# Machine-learning estimates for known or invented materials (not first-principles results)

According to ML-r2SCAN+rVV10, a film of trigonal GaAsO4 (01-12) on tetragonal CuInSe2 (110) (remark: this method failed a lab check) has a work of separation of 0.78 J/m².
According to ML-HSE06+SOC, the junction between GaAs1−xSbx (x = 0.6875) and In0.125Al0.375Ga0.5As0.8125Sb0.1875, pseudomorphic on GaAs(001) (remark: this method failed a lab check) has an electron barrier from the first layer into the second of 0.05 eV.
According to ML-r2SCAN, quasi-harmonic to first order, hexagonal MgBe3TiY3P3O18 [P-6c2] has a mean linear thermal expansion at 300 K by r2SCAN of 3.3 10⁻⁶/K.
At the ML-r2SCAN+U level, tetragonal Fe8SiGeO16 [P-4m2] (remark: without LO-TO splitting) shows a top optical phonon of 864 cm-1.
At the ML-r2SCAN meta-GGA level, the (130) surface of Rh3Ir2CuInSb2 [Imm2] shows a surface energy of 1.52 J/m2.
At the ML-r2SCAN meta-GGA level, orthorhombic GaAl4Pd8 [Imm2] shows a plasma frequency of 4.72 eV.
At the ML-r2SCAN meta-GGA level, MnNi6Zn [P4/mmm] shows a plasma frequency of 5.42 eV.
According to an ML model of a dielectric-dependent hybrid+SOC, the junction between PbSnO3 and KTaxNb1−xO3 (x = 0.25), pseudomorphic on SrZr0.25Hf0.75O3(001) (remark: this method failed a lab check) has an electron barrier from the first layer into the second of -0.47 eV.
At the ML-r2SCAN meta-GGA level, monoclinic V4ZnNiO12 [C2/c] shows a mean linear thermal expansion at 300 K of 6.4 ppm/K.
According to ML-r2SCAN+rVV10, a film of Rh (111) on NiSi2 (111) (fluorite type) (remark: this method failed a lab check) has a work of separation of 4.33 J/m².
According to ML-r2SCAN+rVV10 on a learned potential's paths, migration of the Y vacancy in cubic YRhTe [F-43m] (path: the easiest) has a migration barrier of 2.24 eV.
According to ML-r2SCAN meta-GGA, the (20-21) surface of hexagonal YPdPtAl [P-6m2] has a surface energy of 1.45 J/m2.
At the ML-r2SCAN+U level, monoclinic Ca2NiWO6 [C2/m] shows a mean electron mass of 3.2 m_e.
According to ML-BEEF-vdW, on RPBE's structures, the (101) surface of Hf3NbZn2 [P4/mmm] has an adsorption energy of H by BEEF-vdW of -0.87 eV.
At the ML-r2SCAN meta-GGA level, orthorhombic CaBiZnAsO6 [Pnma] shows a shear modulus of 51 GPa.
According to ML-r2SCAN meta-GGA, monoclinic La2Cu2Zn3 [C2/m] has a shear modulus of 24.4 GPa.
At the ML-r2SCAN meta-GGA level, hexagonal La3NiRh2P3 [P63/mmc] shows an energy of formation of -1.30 eV/atom.
According to ML-r2SCAN meta-GGA, tetragonal Ba3Ca5Y6Ga3Au4 [P4/mmm] has a plasma frequency of 1.93 eV.
At the ML-r2SCAN meta-GGA level, a neutral W vacancy in Ru2WGa [P4/mmm] (W-rich) shows a defect formation energy of 1.04 eV.
According to ML-r2SCAN+U, a neutral O vacancy in Cr2V2O7 [P-1] (O-rich) has a defect formation energy of 4.35 eV.
At the ML-r2SCAN meta-GGA level, orthorhombic SrCu2GeS4 [I222] shows an electronic permittivity by r2SCAN of 6.23.
According to ML-r2SCAN meta-GGA, AuSi on amorphous Al2O3 (remark: a learned potential made the glass; this method failed a lab check) has an effective work function of 4.27 eV.
According to ML-r2SCAN+rVV10 with HSE06 band edges, a film of Sn (100) on MgAl2O4 (001) (spinel type) has an electron barrier of 3.40 eV.
At the ML-r2SCAN+rVV10 level, bilayer TiTeSe (remark: this method failed a lab check) shows a work of separation of 0.331 J/m².